# Surrogate-model predictions for materials that may not exist

ML-hybrid DFT (HSE06) run on NASICON-type SrTi4(PO4)6, (0001) surface plane, from the bulk band edges finished: ionisation energy = 9.20 eV
ML-hybrid DFT (HSE06) run on BaMgSb4O8 (R3m), (01-18) surface, from the bulk band edges finished: ionisation energy = 5.80 eV
ML-r2SCAN+U run on Zn2Fe(AsO4)2·4H2O (P21/c), (102) surface, from the bulk band edges finished: ionisation energy = 5.73 eV
ML-hybrid DFT (HSE06) run on Si3Pd6Se8O4 (Cmme), (1 0 3) surface plane, from the bulk band edges finished: ionisation energy = 6.24 eV
ML-hybrid DFT (HSE06) run on calcium silver uranium selenide (Ca2Ag2USe6) (C2/m), (0 1 0) surface plane, from the bulk band edges finished: ionisation energy = 5.46 eV
ML-hybrid DFT (HSE06) run on PbSiO3 (P2/c), (1 1 0) surface plane, from the bulk band edges finished: ionisation energy = 6.94 eV
ML-DFT (r2SCAN) run on Gd2CrO6 (C2/c), (10-2) surface, from the bulk band edges finished: ionisation energy = 6.68 eV
ML-hybrid DFT (HSE06) run on CaSnO3 (R-3), (10-17) surface, from the bulk band edges finished: ionisation energy = 7.46 eV